Calculated results with some random noise added

Formula & Space group & Case & Theory & Remark & Result \\
\hline
hafnium oxide (HfO$_2$) & Pca2$_1$, No. 29 & pair made of a silicon-for-hafnium substitution and a strontium-for-hafnium substitution (SiHf–SrHf) & approximate HSE06 & the host may rearrange around Si_Hf–Sr_Hf(0) & complex binding energy (neutral pair from neutral constituents, energy cost of separating the pair) 1.61 eV \\
diamond cubic silicon & - & pair made of germanium on a lattice site and nitrogen on a lattice site (GeSi–NSi) & approximate HSE06 & - & complex binding energy (E$_F$ at the VBM, energy cost of separating the pair) -0.02 eV \\
4H-silicon carbide & - & pair made of a magnesium-for-silicon substitution and a vacant silicon site (MgSi–VSi) & approximate HSE06 & Mg_Si–v_Si(0) can rearrange into a lower defect; Mg_Si–v_Si can rearrange into a lower defect; v_Si can rearrange into a lower defect & complex binding energy (neutral pair from neutral constituents, energy cost of separating the pair) 1.42 eV \\